Estimates, from a fitted model

For each compound: ML-estimated modulus of compression [GPa]; ML-estimated volume per atom [Å³ per atom]
Pr2GePb2O7 | 80 15.93
Zn2Sb2O7 | 170 11.45
Dy2CrCoO11Si2 | 120 12.25
CuSrO3 | 120 11.87
ruthenium dinitride | 340 8.64
ZnSrSbF | 52 22.0
BMgF4 | 53 11.53
Bi3S4Cl (C2/c, monoclinic) | 36 25.0